Estimates, from a fitted model

For each compound: ML-estimated fundamental gap [eV]; ML-estimated room-temperature thermal conductivity [W m⁻¹ K⁻¹]; ML-estimated average volume per atom [Å³]; ML-estimated bulk modulus B [GPa]; ML-estimated highest phonon frequency [cm⁻¹]
MgP₂Sn (I4̄2d): 1.93 8.0 24.7 63 370
Re₁.₈Pr₄.₂V₃Se₁₄ (P3): 0.39 1.07 22.7 72 283
Ge₃K₂O₁₀Zn₄: 4.12 2.89 14.41 63 842
Sb₀.₆Bi₁.₄O₃: 2.76 1.17 16.56 48.1 674
Cl₄S₄SiZn₄: 3.99 1.06 22.6 30.2 620
CdAl2S3.6Te0.4 (I-4): 3.54 1.75 23.4 45.7 456
CoO₆PtY₂: 1.85 3.37 11.56 191 636
Ca₀.₈La₀.₂Ti₀.₅₆Fe₀.₄₄O₃: 2.14 2.72 11.53 168 765